# Learned estimates of DFT results for known or invented materials

## Nb18Si12SnB2 in I4_1/amd, tetragonal
ML-r²SCAN results
13 component of the elastic stiffness tensor in Voigt notation: 109 GPa

## Yb2Co2Ni15 in R-3m, rhombohedral
ML-r²SCAN results
magnitude of the spin polarisation P at the Fermi energy: 81 %

## K11Lu7HgBr34 in R-3c, rhombohedral, at 300 K
ML-r²SCAN+rVV10 results
frequency ω at which the normalized cumulative κL reaches 90%: 68 cm⁻¹

## LiScSn in P4/nmm, tetragonal
ML-r²SCAN results
cohesive energy (E_coh): 3.5 eV atom⁻¹